ML-PBEsol gives Hf2GaMn3 (space group P63/mmc) a magnetisation of 0.041 T.

ML-r2SCAN predicts that La5InGa2Ru (space group P63/mcm) has a magnetisation of 0.025 T.

ML-r2SCAN gives Rh2CuAl (space group Fm-3m) a magnetisation of 0.098 T.

ML-r2SCAN+U gives MnIn2(PO4)3 (space group C2/c) a magnetisation of 0.175 T.

ML-r2SCAN gives Ba6CuZn (space group Amm2) a magnetisation of 0.012 T.

ML-HSE06 gives LiVAlOsO₆ (space group R3) a magnetisation of 0.010 T.

ML-r2SCAN gives Rb₂CoF₄ (space group P4̄) a magnetisation of 0.003 T.

ML-r2SCAN+rVV10 predicts that Ba6Eu11Cd6Sb14PSe (space group Pmmn) has a magnetisation of 0.729 T.

ML-r2SCAN+U+rVV10 predicts that CuMg₁₄ZnO₁₆ (space group Cmmm) has a magnetisation of 0.020 T.

ML-r2SCAN gives Mg6Co8B23Pd6Au (space group Cmcm) a magnetisation of 0.010 T.

ML-HSE06 predicts that BaFe8Al7Te8O48 (space group P1) has a magnetisation of 0.025 T.

ML-r2SCAN predicts that MnHfN2 (space group P4/mmm) has a magnetisation of 0.010 T.

ML-r2SCAN predicts that W5MoCr4 (space group P4/mmm) has a magnetisation of 0.026 T.

ML-r2SCAN gives GaCu₄Ag (space group F4̄3m) a magnetisation of 0.040 T.

ML-r2SCAN gives MnNi₃Ge₂ (space group P6₃/mmc) a magnetisation of 0.004 T.

ML-HSE06 gives YPdRuO5 (space group P21/c) a magnetisation of 0.001 T.